Q: What does ML-r2SCAN+U give for Sr3SnMnO6 in P21/c?
A: The largest spin magnetic moment in an atom-centered sphere is 4.2 Bohr magnetons.